# Neural-network predictions for real and hypothetical materials

[ML-r2SCAN] a-SiO2–MgO–TiO2 (85 mol% SiO2, 8 mol% MgO, 7 mol% TiO2) (remark: a learned potential made the glass): E_form = -2.9 eV per atom
[ML-r2SCAN] glassy Si0.77La0.23O1.105N0.52 (remark: a learned potential made the glass): E_form = -2.5 eV per atom
[ML-r2SCAN] glassy (Al2O3)0.591(Ta2O5)0.227(SiO2)0.182 (remark: a learned potential made the glass): E_form = -3.1 eV per atom
[ML-r2SCAN+D3] glassy Si53Se47 (at.%) (remark: a learned potential made the glass): E_form = -0.3 eV per atom
[ML-r2SCAN+D3] amorphous Y28Ga22S50 (remark: a learned potential made the glass): E_form = -1.6 eV per atom
[ML-r2SCAN] glassy (TiO2)0.78(SiO2)0.22 (remark: a learned potential made the glass): E_form = -2.9 eV per atom
[ML-r2SCAN+D3] glassy Ge33As17Se50 (at.%) (remark: a learned potential made the glass): E_form = -0.1 eV per atom
[ML-r2SCAN] glassy Si0.73Ta0.27O1.373N0.508 (remark: a learned potential made the glass): E_form = -2.3 eV per atom
[ML-r2SCAN] amorphous Si37Al29Sr27Ti7 oxynitride with 24% N (remark: a learned potential made the glass): E_form = -2.7 eV per atom
[ML-r2SCAN] amorphous Mg52Sb31Ta17 oxynitride with 37% N (remark: a learned potential made the glass): E_form = -1.9 eV per atom
[ML-r2SCAN] glassy Si0.56Sc0.44O1.55N0.153 (remark: a learned potential made the glass): E_form = -3.0 eV per atom
[ML-r2SCAN] amorphous La62Sc23Y15 oxide (remark: a learned potential made the glass): E_form = -3.4 eV per atom
[ML-r2SCAN] glassy Ta0.39Si0.32Y0.22Ti0.07O1.246N0.56 (remark: a learned potential made the glass): E_form = -2.5 eV per atom
[ML-r2SCAN] glassy Mg16.8La12.3Si11.9O59 (remark: a learned potential made the glass): E_form = -3.2 eV per atom
[ML-r2SCAN] glassy Si19La16.1Mg1.5O63.5 (remark: a learned potential made the glass): E_form = -3.3 eV per atom
[ML-r2SCAN] amorphous Si73Sc19Y8 oxynitride with 36% N (remark: a learned potential made the glass): E_form = -2.4 eV per atom
[ML-r2SCAN+D3] glassy Ge45Si17Te17Se21 (at.%) (remark: a learned potential made the glass): E_form = 0.0 eV per atom
[ML-r2SCAN] amorphous Al53Sb47 oxide (remark: a learned potential made the glass): E_form = -2.4 eV per atom
[ML-r2SCAN+D3] amorphous Si23Se77 (remark: a learned potential made the glass): E_form = -0.2 eV per atom
[ML-r2SCAN] amorphous As71Y15Al8Ta6 oxide (remark: a learned potential made the glass): E_form = -2.3 eV per atom
[ML-r2SCAN] amorphous Sc63Ga27Mg10 oxide (remark: a learned potential made the glass): E_form = -3.1 eV per atom
[ML-r2SCAN+D3] glassy Ge46Te25Se29 (at.%) (remark: a learned potential made the glass): E_form = 0.0 eV per atom
[ML-r2SCAN] glassy Si0.62Sc0.19Y0.19O1.25N0.373 (remark: a learned potential made the glass): E_form = -2.8 eV per atom
[ML-r2SCAN] glassy (Ta2O5)0.415(Al2O3)0.28(SiO2)0.305 (remark: a learned potential made the glass): E_form = -3.0 eV per atom
[ML-r2SCAN+D3] glassy Ga11As15Te53Se21 (at.%) (remark: a learned potential made the glass): E_form = -0.1 eV per atom
[ML-r2SCAN] glassy (SiO2)0.471(MgO)0.46(Sc2O3)0.07 (remark: a learned potential made the glass): E_form = -3.0 eV per atom
[ML-r2SCAN+D3] glassy Ge6Sb13Te8Se73 (at.%) (remark: a learned potential made the glass): E_form = 0.0 eV per atom
[ML-r2SCAN+D3] amorphous Ge31Sb25Si8S31Te5 (remark: a learned potential made the glass): E_form = -0.1 eV per atom
[ML-r2SCAN] amorphous La39Ti35Si26 oxide (remark: a learned potential made the glass): E_form = -3.3 eV per atom
[ML-r2SCAN+D3] glassy Ge13Si13As12Se9S53 (at.%) (remark: a learned potential made the glass): E_form = -0.3 eV per atom
[ML-r2SCAN+D3] glassy Ge13Te50Se37 (at.%) (remark: a learned potential made the glass): E_form = 0.0 eV per atom
[ML-r2SCAN+D3] glassy Si18As35S47 (at.%) (remark: a learned potential made the glass): E_form = -0.3 eV per atom